1. a-B₂₅.₁Sr₁₀.₇Si₅.₃O₅₈.₉: ML-r2SCAN+rVV10 (remark: a learned potential made the glass) elastic modulus 49.8 GPa
2. amorphous Sr54Hf46 oxide: ML-r2SCAN+rVV10 (remark: a learned potential made the glass) ΔEf -3.48 eV/atom
3. CaH₂C₅Se₄ in P-1, no. 2: ML-r2SCAN high-frequency relative permittivity 4.78
4. Sn₃O₄F₄(110) in P-1, no. 2: ML-r2SCAN+rVV10 E_surf 0.82 J/m^2
5. BaGeO3 in P212121, F on O's site, in the growth that favours it most: ML-r2SCAN with HSE06 band edges (remark: further charges may be stable) formation energy with the Fermi level at midgap 0.51 eV
6. Mn₁₁Zn₃GaSi₃Pd₃ in R3m, no. 160: ML-r2SCAN bulk modulus B 102 GPa
7. CaTi2O4-type magnesium aluminium oxide, Cr at the Mg position (Cr_Mg): ML-r2SCAN with HSE06 band edges (remark: further charges may be stable) (0/−) charge transition level above the VBM 6.63 eV
8. Mg₂ZrO₄(110) in Pnma, no. 62, from the bulk band edges: ML-r2SCAN ionization energy 6.91 eV
9. a-Ta₁₇.₉Si₁₄.₁O₅₇.₈N₁₀.₂: an ML model of a learned potential density (d) 5.11 g cm⁻³
10. Al₅P₃S₃ in Cm, no. 8: ML-evGW0 estimated bandgap energy 3.28 eV
11. Sn₂TcO₆(110) in Pbcn, no. 60: ML-r2SCAN E_surf 1.48 J/m^2
12. ScHf₃Al₈ in P3m1, no. 156: ML-r2SCAN rigidity modulus 96 GPa
13. a-Ga₃₁.₂Ca₂₀.₈O₉.₁N₃₈.₉: ML-r2SCAN+rVV10 (remark: a learned potential made the glass) ΔEf -1.19 eV/atom
14. Cd₃BeTe₄ in P-43m, no. 215, Li at the Cd position (Li_Cd): ML-HSE06 (remark: further charges may be stable) (0/−) charge transition level above the VBM 0.09 eV
15. La₅Si in Cmmm, no. 65: ML-r2SCAN Drude plasma energy ħΩ_p 3.20 eV
16. TlGe₂₁Sb₁₃P₁₅ in R3, no. 146: ML-r2SCAN formation energy from the elements 0.04 eV/atom
17. Zr₃Fe₈Si in C2, no. 5: ML-r2SCAN electron-phonon resistivity at 300 K 61 μΩ-cm
18. amorphous Mg0.8Y0.2O1.1 on monolayer MoS2: ML-r2SCAN with hybrid band edges (remark: a learned potential made the glass; this method failed a lab check) electron tunneling barrier 3.14 eV
19. aluminium diboride-structured ScB₂(10−11)–Sn(100) interface: ML-r2SCAN+rVV10 (remark: this method failed a lab check) work of interfacial separation per unit area 1.84 J/m^2
20. a-GaGeSe (atomic ratio Ga:Ge:Se = 16:35:49): ML-r2SCAN+rVV10 (remark: a learned potential made the glass) elastic modulus 36.9 GPa
21. GaSb (gallium(III) antimonide) in P6₃mc, no. 186, interstitial Sb (Sbᵢ), at the allowed chemical potentials that minimize its formation energy: ML-r2SCAN with HSE06 band edges (remark: further charges may be stable) formation energy with the Fermi level at midgap 3.10 eV
22. CoFeO₃ in Ibca, no. 73: ML-r2SCAN+U rigidity modulus 85 GPa
23. amorphous B63Si37 oxynitride with 49% N: ML-r2SCAN with HSE06's shift (remark: a learned potential made the glass; this method failed a lab check) estimated Tauc gap 4.89 eV
24. CaInAlO₄ in C2, no. 5: ML-r2SCAN static dielectric constant 9.8